Estimates from a network trained on simulations for possibly hypothetical materials (not simulated directly).

We ran ML-r2SCAN+rVV10 on Bi₄O₄Se₃ (space group P4/mmm) and found that its bulk modulus is 88 GPa.
We ran ML-HSE06 + SOC on the Zn₀.₉₃₇₅Mg₀.₀₆₂₅S–In₀.₄₃₇₅Ga₀.₅₆₂₅P heterointerface (substrate: GaSb(110)) (remark: this method failed a lab check) and found that its CBO (In₀.₄₃₇₅Ga₀.₅₆₂₅P − Zn₀.₉₃₇₅Mg₀.₀₆₂₅S) is -0.1 eV.